ML estimates for real and hypothetical materials.

Fr3Rb(SO4)2 in No. 164 by ML-HSE06 → ε_∞ 2.47
Sc2Hf3N5 in No. 12 by ML-PBEsol → estimated E_g 0.00 eV
Ga9As8N in No. 157 by ML-r²SCAN → formation energy from the elements -0.36 eV atom⁻¹
GaN channel with a Ho2O3 dielectric by ML-r2SCAN with hybrid band edges (remark: a learned potential made the glass; this method failed a lab check; 4f levels left out) → conduction band offset (CBO, Ho2O3 relative to GaN) 1.23 eV
glassy Sr0.45Al0.3Hf0.25Ox by ML-r2SCAN+rVV10 (remark: a learned potential made the glass) → formation energy relative to the pure elements -3.39 eV atom⁻¹
GaAs1−xSbx (x = 0.75)/AlAs1−xPx (x = 0.4375) (substrate: In0.0625Ga0.9375P(001)) by ML-HSE06 + SOC (remark: this method failed a lab check) → conduction band offset E_c(AlAs0.5625P0.4375) − E_c(GaAs0.25Sb0.75) -0.19 eV
Zr in No. 229, Cu in dilute solid solution by ML-r²SCAN → solution energy relative to the elemental solute 0.41 eV
CuSiO3 in No. 2, (10-1) surface plane by ML-r2SCAN+U+rVV10 → surface energy per unit area 0.68 J m-2
RbLi7(C2O4)4 in P1 by ML-r2SCAN+rVV10 → formation energy from the elements -1.70 eV atom⁻¹
amorphous Zn38In25Al20Ga17 oxide by ML-r²SCAN (remark: a learned potential made the glass) → static dielectric constant ε_0 12.4
P3N5 in No. 15, carbon on the nitrogen site (C_N) by ML-DD-RSH-CAM (remark: further charges may be stable) → trap level E_t − E_v (+/0) 0.37 eV
Pd(111) coating on V2C(110) by ML-r2SCAN+rVV10 (remark: this method failed a lab check) → W_sep 4.49 J m-2
BaSiO3 in No. 19, beryllium on the silicon site (Be_Si) by an ML model of the study of a defect (r2SCAN, against HSE06's band edges) (remark: further charges may be stable) → ΔE_f of the defect at midgap under optimal growth conditions for its formation 1.50 eV
KAgMoO4 in P3m1, (11-20) surface by ML-r²SCAN → ionization potential 6.17 eV
Si1−xGex (x = 0.125)/GaAs1−xPx (x = 0.0625) (substrate: Ge(001)) by ML-HSE06 + SOC (remark: this method failed a lab check) → valence band offset E_v(Si0.875Ge0.125) − E_v(GaAs0.9375P0.0625) 0.01 eV
Zr4Pt3Cu in No. 6 by ML-r²SCAN → shear modulus μ 44.2 GPa